Calculated results with some random noise added

- rhombohedral perovskite LaAlO3, nearest-neighbor pair of a H_i interstitial and a vacancy on the Al site: approximate HSE06 (remark: the host may rearrange around v_Al–H_i(0)) charge transition level (0/-2) below the conduction band minimum 4.3 eV